Surrogate-model predictions

crystal  method  remark  result
P4/nmm LaCuOSe(100) on R-3m RbDyS2(10-14)  estimated r2SCAN+rVV10  -  work per unit area to separate the interface into two free surfaces 1.07 J/m^2
L10 platinum manganese (101) grown on orthorhombic barium titanate (100)  estimated r2SCAN+rVV10  this method failed a lab check: work of separation  work per unit area to separate the interface into two free surfaces 1.61 J/m^2
rhombohedral PtTe(0001) grown on Ruddlesden-Popper Ba<sub>2</sub>ZrS<sub>4</sub>(001)  estimated r2SCAN+rVV10  this method failed a lab check: work of separation  work per unit area to separate the interface into two free surfaces 0.44 J/m^2
tetragonal pentatungsten trisilicide (110) grown on hexagonal rhenium(0001)  estimated r2SCAN+rVV10  -  work per unit area to separate the interface into two free surfaces 5.36 J/m^2
rhenium(0001)/ceria(110) (fluorite type) interface  estimated r2SCAN+rVV10  this method failed a lab check: a work of adhesion's change between two substrates  reversible work per unit area to separate the interface into two free surfaces 1.82 J/m^2
tetragonal titanium trialuminide (101) grown on oP<sub>10</sub>-CrB<sub>4</sub>(001)  estimated r2SCAN+rVV10  -  work per unit area to separate the interface into two free surfaces 4.36 J/m^2
cubic SiGe(110) grown on orthorhombic barium titanate (010)  estimated r2SCAN+rVV10  -  work per unit area to separate the interface into two free surfaces 1.72 J/m^2
hexagonal LaGa<sub>2</sub>(0001) grown on cubic dysprosium dihydride (110)  estimated r2SCAN+rVV10  -  work per unit area to separate the interface into two free surfaces 1.61 J/m^2
rhombohedral Ge<sub>4</sub>As<sub>2</sub>Te<sub>7</sub>(0001) grown on orthorhombic calcium sulfate (001)  estimated r2SCAN+rVV10  -  work per unit area to separate the interface into two free surfaces 0.25 J/m^2
Pnma PdGe(101) on Pnma Co2Si(101)  estimated r2SCAN+rVV10  -  work per unit area to separate the interface into two free surfaces 4.11 J/m^2
hexagonal zinc(10-10) grown on cubic silicon(100)  estimated r2SCAN+rVV10  this method failed a lab check: work of separation  work per unit area to separate the interface into two free surfaces 1.54 J/m^2
rhombohedral Ca<sub>2</sub>AsI(10-14) grown on tetragonal lead titanate (100)  estimated r2SCAN+rVV10  -  work per unit area to separate the interface into two free surfaces 1.03 J/m^2
cubic rubidium auride (110) grown on tetragonal InGaAs<sub>2</sub>(001) [zincblende (100)]  estimated r2SCAN+rVV10  -  work per unit area to separate the interface into two free surfaces 0.88 J/m^2
Fm-3m Ag(110) on R32 Ni3S2(10-11)  estimated r2SCAN+rVV10  -  work per unit area to separate the interface into two free surfaces 1.44 J/m^2
rhombohedral nickel carbide (01-12) grown on orthorhombic vanadium monoboride (010)  estimated r2SCAN+rVV10  -  work per unit area to separate the interface into two free surfaces 5.19 J/m^2
cubic yttrium phosphide (100) grown on tetragonal lead tetrafluoride (001)  estimated r2SCAN+rVV10  this method failed a lab check: work of separation  work per unit area to separate the interface into two free surfaces 3.03 J/m^2
monoclinic Ir<sub>4</sub>Si<sub>5</sub>(100) grown on zircon-type calcium chromate (100)  estimated r2SCAN+rVV10  this method failed a lab check: work of separation  work per unit area to separate the interface into two free surfaces 1.39 J/m^2
cubic TiRu(100) grown on tetragonal Zr<sub>3</sub>Te(100)  estimated r2SCAN+rVV10  -  work per unit area to separate the interface into two free surfaces 4.04 J/m^2
tetragonal CoPt(100) grown on orthorhombic Ru<sub>2</sub>Si(010)  estimated r2SCAN+rVV10  -  work per unit area to separate the interface into two free surfaces 4.31 J/m^2
iridium(111)/zirconia(001) (tetragonal zirconia structure) interface  estimated r2SCAN+rVV10  this method failed a lab check: a work of adhesion's change between two substrates  reversible work per unit area to separate the interface into two free surfaces 1.44 J/m^2
orthorhombic Ru<sub>2</sub>Si(100) grown on orthorhombic platinum silicide (100)  estimated r2SCAN+rVV10  -  work per unit area to separate the interface into two free surfaces 4.39 J/m^2
tetragonal zirconium trialuminide (101) grown on tetragonal Ti<sub>5</sub>Se<sub>4</sub>(100)  estimated r2SCAN+rVV10  -  work per unit area to separate the interface into two free surfaces 1.28 J/m^2
CsCl-type HoHg(100) grown on scheelite-type CaZnF<sub>4</sub>(001)  estimated r2SCAN+rVV10  this method failed a lab check: work of separation  work per unit area to separate the interface into two free surfaces 2.33 J/m^2
barium(110)/divanadium carbide (111) (ζ-Fe2N type) interface  estimated r2SCAN+rVV10  this method has passed no lab check, and failed one on pairs that react  reversible work per unit area to separate the interface into two free surfaces 1.85 J/m^2
Pm-3m ScAl3(111) on P-3m1 CaMg2As2(0001)  estimated r2SCAN+rVV10  this method failed a lab check: work of separation  work per unit area to separate the interface into two free surfaces 0.96 J/m^2
cubic LaRu<sub>2</sub>(100) grown on tetragonal Cr<sub>5</sub>B<sub>3</sub>(001)  estimated r2SCAN+rVV10  -  work per unit area to separate the interface into two free surfaces 4.66 J/m^2
orthorhombic zirconium monosilicide (001) grown on rhombohedral CaMgC<sub>2</sub>O<sub>6</sub>(10-14)  estimated r2SCAN+rVV10  this method failed a lab check: work of separation  work per unit area to separate the interface into two free surfaces 1.01 J/m^2
hexagonal potassium phosphide (0001) grown on silica(101) [P4<sub>1</sub>2<sub>1</sub>2]  estimated r2SCAN+rVV10  -  work per unit area to separate the interface into two free surfaces 2 J/m^2
orthorhombic GaO<sub>2</sub>H(100) grown on cubic tin telluride (111)  estimated r2SCAN+rVV10  -  work per unit area to separate the interface into two free surfaces 0.23 J/m^2
I-42m V3S(110) on Pm-3m NbO(100)  estimated r2SCAN+rVV10  -  work per unit area to separate the interface into two free surfaces 3.24 J/m^2
hexagonal nickel nitride (11-21) grown on rhombohedral CaMgC<sub>2</sub>O<sub>6</sub>(21-34)  estimated r2SCAN+rVV10  this method failed a lab check: work of separation  work per unit area to separate the interface into two free surfaces 0.87 J/m^2
hexagonal pentatitanium trisilicide (10-10) grown on orthorhombic FeAl<sub>6</sub>(100)  estimated r2SCAN+rVV10  -  work per unit area to separate the interface into two free surfaces 3.3 J/m^2